Machine-learned estimates follow: all values approximate what the named method would give, and none is a calculation or measurement. Some random noise has been added.

Turning to one Cl atom in an interstitial position trapped by the vacancy-centred In3V cluster in Ge, the ML-predicted HSE06 sequential binding energy (energy with which the preformed neutral cluster holds one further neutral interstitial) amounts to 3.1 eV.
ML-predicted HSE06 puts the pairwise binding energy for the first-neighbour pair formed by Hf at an interstitial site and Br occupying one Si site in silicon (remark: all defects neutral) at 2.47 eV.
Method: ML-predicted HSE06; property: interstitial-to-cluster binding energy; structure: the defect in germanium made by adding an extra F atom between lattice sites to the Se3V complex (remark: all defects neutral); value: about 2.4 eV.
For an extra O atom between lattice sites paired with the Pd-on-Si substitution at nearest-neighbour distance in silicon, the binding energy (neutral pair relative to its separate neutral parts, positive if bound) expected from ML-predicted HSE06 is 0.77 eV.
Result for the defect in silicon made by adding the Au interstitial to the B3V cluster (remark: all defects neutral), ML-predicted HSE06 level, binding energy of the added interstitial: 5.1 eV.
The table lists the ML-predicted HSE06 attachment energy (one extra neutral interstitial joining a neutral cluster, positive if bound) for a vacant site bordered by four Ga in substitutional positions in Ge (Fd-3m) with the Ru interstitial attached as 3.01 eV.
If ML-predicted HSE06 is used for an extra Al atom between lattice sites attached to a complex of one vacancy and four S on adjoining lattice sites in silicon (remark: all defects neutral), the resulting incremental interstitial binding energy is about 0.9 eV.
Going by ML-predicted HSE06, the association energy (energy released on pairing, with all species neutral) for interstitial vanadium paired with one H atom in place of a host Si atom at nearest-neighbour distance in silicon should be about 3.0 eV.
The predicted defect-defect binding energy for substitutional Be on the Ge site immediately neighbouring a single Co interstitial in SiGe, ordered as zinc blende (the real alloy is random) (remark: all defects neutral), using ML-predicted HSE06, is 1.9 eV.
We report the ML-predicted HSE06 binding energy of the added interstitial for Ge containing a single F interstitial attached to the Al4V complex (remark: all defects neutral) as 3.2 eV.
The predicted defect-pair binding energy for the Ti interstitial as a nearest neighbour of a single Ba atom replacing Ge in Ge (remark: all defects neutral), using ML-predicted HSE06, is about 2.5 eV.
